ZnGeP2 (space group I-42d, tetragonal), interstitial P
functional: ML-HSE06
remark: further charges may be stable
acceptor level (0/-1) above E_v: 1.20 eV

1L ZrSe2 contacted by Pt3Sn(111)
functional: ML-r²SCAN+rVV10
work of adhesion W_adh for rigid separation: 0.99 J m⁻²

WCoAl (space group Amm2, orthorhombic)
functional: ML-r2SCAN
shear modulus: 127 GPa

HfZrTiPtO8(013) slab (space group Amm2, orthorhombic), from the bulk band edges
functional: ML-HSE06
valence band maximum below the vacuum level: 7.55 eV

CaHf8Pb3O20 (space group P1), temperature: 300
functional: ML-r²SCAN+rVV10
average lattice thermal conductivity κ_L at 300 K without isotope scattering (Boltzmann transport equation, r2SCAN): 1.77 W/m·K

KScHf3N5(10-17) slab (space group R3m, rhombohedral)
functional: ML-r2SCAN
E_vac − E_F: 2.19 eV

CsRbGaAlSe4 (space group C2), carriers: holes
functional: ML-HSE06 with spin-orbit coupling where it matters, averaged at 300 K, over all directions
HSE06 mean hole effective mass m_h*: 1.42 m0

SrNi5(10-10) slab (space group P6/mmm, hexagonal)
functional: ML-RPBE
E_ads(H) from RPBE: -0.66 eV

Sr7Cu8SnO16 (space group C2), (11-2) surface
functional: ML-r2SCAN
E_ads(H) from r2SCAN: -1.53 eV

La5Ir2Cu (space group I4/mcm, tetragonal)
functional: ML-LDA
incompressibility: 63 GPa

GaSnNbO6 (space group P1, triclinic)
functional: ML-r²SCAN+rVV10
shear modulus: 90 GPa

cubic YPt3(110)/orthorhombic Si2CN4(100)
functional: ML-r²SCAN+rVV10
remark: this method failed a lab check
work of separation (WoS): 1.95 J m⁻²

ScInTe3 (space group R3c, rhombohedral)
functional: ML-r²SCAN+rVV10
incompressibility: 45.9 GPa

BiSe2 (space group C2/m), (31-2) surface
functional: ML-r2SCAN
r2SCAN-calculated adsorption energy E_ads for H2O: -0.44 eV

bcc Cr, ruthenium dissolved at low concentration
functional: ML-r2SCAN
solution enthalpy referenced to the pure solute element: 0.41 eV

SrSc4GaCu6As5P2 (space group P2/m, monoclinic)
functional: ML-r2SCAN
estimated band gap: 0.00 eV